{"formula": "Pd2Ga on Si(110)", "xc": "ML-r2SCAN", "specific interface energy γ_i [J/m^2]": 0.34}